A fitted model's guesses (not simulated directly):

## ML InSe in contact with ZrSiSe
ML-r²SCAN+rVV10 results
unrelaxed work of separation: 0.28 J/m²